# Output of a DFT surrogate for materials that may not exist

Q: What does ML-r2SCAN give for tetragonal BaPd2GeSn (I4mm)?
A: The modulus of rigidity is 24.4 GPa.

Task: estimate the ML-r2SCAN+rVV10 result for the interface between Pt (111) and Mg-terminated MgB2 (0001) (remark: this method failed a lab check).
Answer: interfacial work of separation 4.48 J/m2

Task: estimate the ML model of a learned potential result for Si0.92Sr0.08O1.062N0.572 glass.
Answer: mass density (ρ) 2.75 g/cm³

Q: What does ML-r2SCAN+rVV10 give for Y0.6La0.4O0.863N0.425 glass (remark: a learned potential made the glass)?
A: The mass density (ρ) is 5.48 g/cm³.

Q: What does an ML model of a dielectric-dependent hybrid with spin–orbit coupling give for β-Ga2O3/β-(AlxGa1−x)2O3 (x = 0.125) grown on β-Al1.25In0.25Ga0.5O3(001) (remark: this method failed a lab check)?
A: The ΔE_v (β-Ga2O3 relative to β-Al0.25Ga1.75O3) is 0.00 eV.

Task: estimate the ML-r2SCAN+rVV10 with HSE06 band edges result for the monoclinic Te2O5 (001)/monoclinic La2Si2O7 (001) interface.
Answer: ΔE_v (Te2O5 relative to La2Si2O7) -0.13 eV

Task: estimate the ML-r2SCAN result for amorphous ZrO2 with a Sn3Ca overlayer (remark: a learned potential made the glass).
Answer: unrelaxed W_sep 1.57 J/m2

Q: What does ML-r2SCAN+rVV10 give for the interface between W (110) and corundum-structured In2O3 (01−12) (remark: this method failed a lab check)?
A: The interfacial work of separation is 2.94 J/m2.

Task: estimate the ML-r2SCAN+rVV10 with HSE06 band edges result for ML Sb2Te3 supported on CoSi2 (110) (remark: this method failed a lab check).
Answer: n-SBH -0.12 eV

Task: estimate the ML-r2SCAN result for a solid solution of sulfur in tungsten at a temperature of 600 K.
Answer: free energy of solute segregation to grain boundaries -2.93 eV

Q: What does ML-r2SCAN+rVV10 give for cubic NdZn (111) covered by tetragonal Sn (101) (remark: this method failed a lab check)?
A: The interfacial work of separation is 2.24 J/m2.

Q: What does ML-r2SCAN+rVV10 give for monoclinic La8H6Cl3NO (Pc)?
A: The predicted VBM–CBM gap is 0.00 eV.